ML-DFT (r2SCAN) gives Ag3Mg2Al in Cmmm a Debye temperature of 307 K.